{"formula": "GaLa2N3", "sg": "Cm", "case": "Fe_Ga center", "xc": "ML-DD-RSH-CAM", "remark": "further charges may be stable", "(1−/0) charge transition level above the VBM [eV]": 1.81}
{"formula": "β-Al0.5In0.5GaO3/β-In0.5Ga1.5O3 on β-In0.25Ga1.75O3(001)", "xc": "an ML model of a dielectric-dependent hybrid with spin–orbit coupling", "remark": "this method failed a lab check", "conduction-band edge of β-In0.5Ga1.5O3 above that of β-Al0.5In0.5GaO3 [eV]": -0.29}
{"formula": "Mg2Si(111)/cubic GeTe(111) interface", "xc": "ML-r2SCAN+rVV10 with HSE06 band edges", "valence-band edge of Mg2Si above that of GeTe [eV]": -0.29}
{"formula": "Zr6NbAlGe3", "sg": "P21/m", "xc": "ML-r2SCAN", "ħω_p [eV]": 2.40}
{"formula": "Ag0.5K0.5NbO3/YScO3 interface grown on SrHfO3(001)", "xc": "an ML model of a dielectric-dependent hybrid with spin–orbit coupling", "remark": "this method failed a lab check", "conduction-band edge of YScO3 above that of K0.5Ag0.5NbO3 [eV]": 3.24}
{"formula": "Al2As7Se", "sg": "I-4m2", "case": "(118) surface", "xc": "ML-r2SCAN+rVV10", "γ_surf [J/m2]": 0.50}
{"formula": "Ca2BiF", "sg": "P21/c", "case": "Pb_Bi center", "xc": "ML-HSE06", "remark": "further charges may be stable", "(0/1+) charge transition level above the VBM [eV]": 0.10}
{"formula": "In7Cr9S24", "sg": "Cm", "xc": "ML-HSE06", "E_f [eV per atom]": -0.90}
{"formula": "Ba0.5Pb0.5Hf0.75Ge0.25O3/KNb0.25Ta0.75O3 interface grown on La0.5Y0.5ScO3(001)", "xc": "an ML model of a dielectric-dependent hybrid with spin–orbit coupling", "remark": "this method failed a lab check", "valence-band edge of Ba0.5Pb0.5Hf0.75Ge0.25O3 above that of KTa0.75Nb0.25O3 [eV]": 0.60}
{"formula": "TbHg(100) on Al(110)", "xc": "ML-r2SCAN+rVV10", "remark": "this method failed a lab check", "ideal work of separation (W_sep) [J/m2]": 2.63}
{"formula": "R-3m RbTmO2(0001) on I4/mmm Bi2O2Se(103)", "xc": "ML-r2SCAN+rVV10 with HSE06 band edges", "remark": "4f levels left out", "valence-band edge of RbTmO2 above that of Bi2O2Se [eV]": 0.90}
{"formula": "ScSn6B4As2Rh16", "sg": "Cmmm", "xc": "ML-r2SCAN", "bulk modulus K [GPa]": 191}
{"formula": "HNbF6", "sg": "Pnma", "xc": "ML-HSE06", "predicted energy gap [eV]": 7.39}
{"formula": "film of HfSn on AlGaAs2(001)", "xc": "ML-r2SCAN with HSE06 band edges", "remark": "this method failed a lab check", "Schottky barrier height for electrons [eV]": 0.81}
{"formula": "Ba6La4Hf3O18", "sg": "C2", "xc": "ML-HSE06", "predicted energy gap [eV]": 5.08}
{"formula": "non-crystalline Fe44Ni25P19Si12", "xc": "ML-r2SCAN", "remark": "a learned potential made the glass; the modulus is about 15% above a fully relaxed glass's", "elastic modulus (E) [GPa]": 146}
{"formula": "Sc3CoGa2", "sg": "Pnma", "xc": "ML-r2SCAN", "ħω_p [eV]": 1.62}
{"formula": "Mg2Be(BO3)2", "sg": "Aea2", "case": "(102) surface plane", "xc": "ML-r2SCAN", "ionization potential [eV]": 6.32}
{"formula": "Ti2CuAuSi2", "sg": "P-4m2", "case": "(001) surface plane", "xc": "ML-r2SCAN", "WF [eV]": 4.53}
{"formula": "Cu3Si2Bi3", "sg": "P1", "xc": "ML-r2SCAN+rVV10", "bulk modulus K [GPa]": 60}
{"formula": "Ba2CoGe2O7", "sg": "P-421m", "xc": "ML-r2SCAN+U and HSE06", "electronic contribution to the dielectric constant": 3.05}
{"formula": "Si0.62Sr0.38O1.62 glass", "xc": "ML-r2SCAN", "remark": "a learned potential made the glass", "formation energy per atom [eV per atom]": -3.09}
{"formula": "ZrNiRuIn", "sg": "Cmmm", "xc": "ML-r2SCAN", "bulk modulus K [GPa]": 168}
{"formula": "Sr2La4As3O2", "sg": "C2", "xc": "ML-r2SCAN+rVV10", "ħω_p [eV]": 1.88}